Estimates for ideal, clean interfaces

crystal & method & ideal work of separation [J/m2] \\
\hline
hexagonal Lu (10-10)/orthorhombic SrRuO₃ (010) & estimated r2SCAN+rVV10 & 5.6 \\